Surrogate-model predictions

rhombohedral Sb2TeSe2 (0001) with a rhombohedral KErS2 (0001) overlayer; ML-predicted r²SCAN+rVV10; work of interfacial separation: 0.3 J/m^2
cubic ZrMo2 (100) with a cubic YIr2 (100) overlayer; ML-predicted r²SCAN+rVV10; work of interfacial separation: 6.1 J/m^2